The (110) surface of Ag2HgZrS4 in I-42m (from the bulk band edges) was studied in ML-r2SCAN+rVV10, where its IP equals 6.17 eV.
Within ML-r2SCANh, La3NdTeSe5 in I4/mmm, No. 139 is found to have a high-frequency dielectric constant ε∞ of 7.47.
CdZnSeS in R3m, No. 160 was studied in ML-HSE06, where its high-frequency dielectric constant ε∞ equals 5.68.
Y2B2O in Amm2, No. 38 was studied in ML-r2SCAN, where its predicted E_gap equals 0.00 eV.
BaNbRhAs2 in Pmm2, No. 25 was studied in ML-r2SCAN, where its free-carrier plasma frequency equals 2.11 eV.
SrTh(BO3)2 in R-3, No. 148 was studied in ML-r2SCAN, where its ΔHf equals -3.29 eV atom⁻¹.
Within ML-RPBE, a (11-20) slab of Te14Pt27F7 in R3m, No. 160 is found to have an Ead of C using RPBE of 3.13 eV.
amorphous Nb14Ti10.5Zr6.5O69 was studied in ML-r2SCAN+rVV10 (remark: a learned potential made the glass), where its volumetric mass density equals 4.54 g/cm^3.
ZnBe3Te4 in P3m1, No. 156 was studied in ML-r2SCAN, where its ΔHf equals -0.46 eV atom⁻¹.
Within ML-r2SCAN+rVV10 with HSE06 band edges, PbI2 monolayer supported on Ru(11-20) (remark: this method failed a lab check) is found to have a φBn of 0.65 eV.
Within an ML model of a dielectric-dependent hybrid with spin–orbit coupling, a KNbO3/LaAlO3 heterostructure, coherently strained to (001)-oriented Ba0.5Sr0.5Hf0.25Sn0.75O3 (remark: this method failed a lab check) is found to have a CBO (LaAlO3 relative to KNbO3) of 2.18 eV.
O on P's site in Cu4SnP10 in R3m (in the growth that favours it most) was studied in ML-r2SCAN with HSE06 band edges (remark: further charges may be stable), where its defect formation energy E^f for a mid-gap Fermi level equals 1.81 eV.
cubic ZrB12(110) on hexagonal WSe2(0001) was studied in ML-r2SCAN+rVV10 with HSE06 band edges (remark: this method failed a lab check), where its φBn equals 0.55 eV.
Within ML-DD-RSH-CAM, In substituting for Cd (In_Cd) in CdZnGe2P4 in I-4, No. 82 (remark: further charges may be stable) is found to have an E(0/+1) - E_VBM of 1.88 eV.
Within ML-r2SCAN, a largely disordered SrW electrode on a-HfO2 (remark: a learned potential made the glass; this method failed a lab check) is found to have a Φm,eff of 3.30 eV.
Sb and Ir on each other's sites in SbIr2Pd in Pm-3m (charge: 0) was studied in ML-r2SCAN, where its energy required to interchange two atoms on nearby lattice sites equals 1.74 eV.
Within ML-r2SCAN, Ag8Sb4Ru15Au5 in I4/mmm, No. 139 is found to have a bulk modulus B0 of 150 GPa.
C12H9GdN2O8 in Cc, No. 9 was studied in ML-r2SCAN+rVV10, where its conduction-band effective mass equals 6.4 m0.
the MgY/Ge(110) metal-semiconductor junction was studied in ML-r2SCAN with HSE06 band edges (remark: this method failed a lab check), where its φBn equals 0.58 eV.
Within ML-r2SCAN, a (10-11) slab of La2NdCuAl2O9 in P-3c1, No. 165 is found to have a surface energy per unit area of 1.64 J m-2.
The Sn_Si + Si_Sn antisite pair in Zn2SnSiP4 in I-4, No. 82 (charge: 0) was studied in ML-r2SCAN, where its energy required to interchange two atoms on nearby lattice sites equals 0.13 eV.
the Sn/diamond(111) metal-semiconductor junction was studied in ML-r2SCAN with HSE06 band edges (remark: this method failed a lab check), where its φBn equals 4.16 eV.
Within ML-HSE06 with spin–orbit coupling, In0.125Ga0.875P/Cd0.25Mg0.75S0.9375Te0.0625 on GaP(001) (remark: this method failed a lab check) is found to have a VBO (In0.125Ga0.875P relative to Cd0.25Mg0.75S0.9375Te0.0625) of 0.98 eV.
YCuZnAs2 in P3m1 was studied in ML-r2SCAN, where its mh* equals 0.268 m0.
Within ML-r2SCAN+rVV10, ErAsTe in Pnma, No. 62 (temperature: 300 K) is found to have a κ_lat without phonon-isotope scattering of 5.1 W m-1 K-1.
Within ML-r2SCAN+rVV10, amorphous N91Zr9 oxynitride with 14% N (remark: a learned potential made the glass) is found to have a volumetric mass density of 3.41 g/cm^3.
S14H12Cl3N5Os in C2/c, No. 15 was studied in ML-r2SCAN+rVV10, where its ΔHf equals -0.26 eV atom⁻¹.
Within ML-r2SCAN, NCu2In in R-3m is found to have a resistivity ρ at 300 K of 18.9 μΩ cm.
Within ML-r2SCAN, a (3 3 1) slab of Ga7AlAs8 in F-43m, No. 216 is found to have a surface energy per unit area of 0.88 J m-2.
Within ML-r2SCAN, a (1 0 3) slab of HfTe2O in Pnna, No. 52 is found to have a surface energy per unit area of 0.23 J m-2.
Within ML-r2SCAN, amorphous Si59Sc36Ti5 oxynitride with 13% N (remark: a learned potential made the glass) is found to have a ΔE_form of -2.91 eV atom⁻¹.
The Bi_Ni + Ni_Bi antisite pair in nickel bismuthide in Pm-3m, No. 221 (charge: 0) was studied in ML-r2SCAN, where its energy required to interchange two atoms on nearby lattice sites equals 2.60 eV.